Machine-learning estimates, not calculations

formula, theory, remark, work of separation [J/m²]
TiAl3 (101) on Pt3Te4 (0001), surrogate r2SCAN+rVV10, -, 1.55
Ac (100) on KBr (100), surrogate r2SCAN+rVV10, this method failed a lab check: work of separation, 0.3
Mo3Si (111) on InN (0001)A, surrogate r2SCAN+rVV10, this method failed a lab check: work of separation, 4.05
P-3m1 SrMg2Sb2(10-11) on P42/mnm SnO2(101), surrogate r2SCAN+rVV10, -, 1.42
SrHfO3 (001) on AlGaAs2 (112) [zincblende (110)], surrogate r2SCAN+rVV10, -, 1.6
FeNi (100) on KN3 (112), surrogate r2SCAN+rVV10, this method failed a lab check: work of separation, 0.58
Pt2Si3 (0001) on Sb2Te3 (0001), surrogate r2SCAN+rVV10, this method failed a lab check: work of separation, 0.82
rhombohedral Ga2O3 (10-11) on K2PdCl6 (100), surrogate r2SCAN+rVV10, -, 0.33